Estimated by a model fitted to DFT

Task: estimate the surrogate r2SCAN+rVV10 result for hexagonal LaSeF(10-10) with a hexagonal NbB2(0001) overlayer (remark: this method failed a lab check: work of separation).
Answer: ideal work of separation 0.83 J/m²

Q: What does surrogate r2SCAN+rVV10 give for orthorhombic BaZnOS(110) with a cubic perovskite RbCaF3(110) overlayer?
A: The ideal work of separation is 0.85 J/m².